| Formula | Symmetry | Case | Method | Remark | (+/0) level relative to the valence band maximum [eV] |
|---|---|---|---|---|---|
| GaAs5 | Pbam, #55 | arsenic monovacancy | ML-HSE06 hybrid DFT | further charges may be stable | 0.3 |
| MgSe2O5 | Pbcn, #60 | vanadium substituting for magnesium | ML-r²SCAN with HSE06 band edges | further charges may be stable | 2.6 |
| In2SnO5 | Cmcm, #63 | iron in an interstitial position | ML-DD-RSH-CAM | further charges may be stable | 4.2 |
| C20H17NO8S2 | P1 | interstitial H | ML-r²SCAN with HSE06 band edges | further charges may be stable | 1.6 |